* orthorhombic Be₃MgO₄ [Cmmm]: ML-r2SCAN shifted to the HSE06 gap direct absorption at 589 nm 0.0 per μm